Approximate values from a learned model for possibly hypothetical materials (not calculations).

1. Gd(OH)$_{2}$Cl (P2$_{1}$/m, no. 11): ML-r2SCAN and r2SCAN+rVV10 electronic permittivity 3.4